Machine-learning estimates, not calculations

Formula	Method	Remark	Result
Cu3Au(111)/MoSi2(001) (molybdenum disilicide structure) stack	ML-predicted r²SCAN+rVV10	this method has passed no lab check, and failed one on pairs that react	work of interfacial separation per unit area 3.08 J/m^2
LaVO4(001)/RuSb2(010)	ML-predicted r²SCAN+rVV10	-	interface separation energy 0.45 J/m^2
Rh(111)/Al-terminated Ti3AlC2(0001) (312 MAX structure) stack	ML-predicted r²SCAN+rVV10	this method has passed no lab check, and failed one on pairs that react	work of interfacial separation per unit area 4.95 J/m^2
VN(100)/SrTe(100)	ML-predicted r²SCAN+rVV10	this method failed a lab check: work of separation	interface separation energy 0.61 J/m^2